# Learned estimates of DFT results for real and hypothetical materials

In0.125Al0.125Ga0.75As/In0.6875Al0.3125P on Ge(110) was studied in ML-HSE06 + spin-orbit coupling (remark: this method failed a lab check), where its hole barrier from the first layer into the second equals 0.53 eV.
the junction between Al$_{x}$Ga$_{1-x}$P (x = 0.125) and Al$_{x}$Ga$_{1-x}$As (x = 0.8125) on GaAs(001) was studied in ML-HSE06 + spin-orbit coupling (remark: this method failed a lab check), where its hole barrier from the first layer into the second equals 0.11 eV.
Within ML-HSE06 + spin-orbit coupling, the junction between In$_{x}$Ga$_{1-x}$P (x = 0.125) and AlP on GaP(001) (remark: this method failed a lab check) is found to have a hole barrier from the first layer into the second of 0.66 eV.
AlAs0.1875Sb0.8125/InP on InP(001) was studied in ML-HSE06 + spin-orbit coupling (remark: this method failed a lab check), where its hole barrier from the first layer into the second equals 0.77 eV.